Machine-learning estimates, not calculations

[ML-estimated r2SCAN] BeO (space group P63mc), F hopping via vacancies, wurtzite, on O's site, paired with a vacancy of O, charge +3: long-range migration barrier = 2.03 eV
[ML-estimated HSE06] 4H-SiC, F on C's site next to Mg on Si's site (remark: shallow levels aren't counted): ε(0/-1) above the valence band maximum = 1.88 eV
[ML-estimated HSE06] monoclinic HfO2, 1NN complex of Be occupying one Hf site with a single O vacancy: E_B (neutral) = 7.14 eV
[ML-predicted r2SCAN] ZrO2, Ni on interstitial sites with charge +2, tetragonal: migration enthalpy = 2.4 eV
[ML-HSE06] HfZrO4, diffusing Ca interstitials in charge state +2, ordered ferroelectric: kinetic barrier to long-range diffusion = 2.1 eV
[ML-predicted HSE06] InGaZnO4 (space group P2/m), first-neighbour pair formed by the Sn-on-In substitution and Sr on the Ga sublattice, an ordered alloy: binding energy with pair and constituents neutral = 2.65 eV
[ML-HSE06] silicon, nearest-neighbor pair of a Ni atom at an interstitial site and an extra, interstitial Li atom: fixed-charge binding energy (q = +1) = 0.08 eV
[estimated HSE06] wurtzite GaN (space group P63mc), nearest-neighbour configuration of the Mn-on-Ga substitution and substitutional Mo on the Ga site (remark: shallow levels aren't counted): transition level above valence band (+2/+1) = 1.34 eV